Slide 4: Cu3AsSe2.7S0.3 at a glance
ML-estimated ΔH_f: -0.22 eV/atom
Slide 4: TcNaS4 at a glance
ML-estimated ΔH_f: -0.58 eV/atom
Slide 4: CeNaCs$_2$F$_6$ at a glance
ML-estimated ΔH_f: -3.6 eV/atom
Slide 4: CrIO at a glance
ML-estimated ΔH_f: -1.5 eV/atom
Slide 4: SRu$_2$ at a glance
ML-estimated ΔH_f: -0.29 eV/atom
Slide 4: SrTa$_2$O$_3$(PO$_4$)$_2$ at a glance
ML-estimated ΔH_f: -2.9 eV/atom
Slide 4: FeC$_3$ at a glance
ML-estimated ΔH_f: 0.47 eV/atom
Slide 4: Y$_3$Nb$_3$V$_2$O$_{17}$ at a glance
ML-estimated ΔH_f: -3.1 eV/atom
Slide 4: Rb$_2$KErI$_6$ at a glance
ML-estimated ΔH_f: -1.7 eV/atom
Slide 4: Na$_7$Cl$_3$O$_2$ at a glance
ML-estimated ΔH_f: -1.8 eV/atom
Slide 4: TiAg$_2$F$_6$ at a glance
ML-estimated ΔH_f: -2.5 eV/atom
Slide 4: CeCoHg$_2$O$_5$ at a glance
ML-estimated ΔH_f: -1.7 eV/atom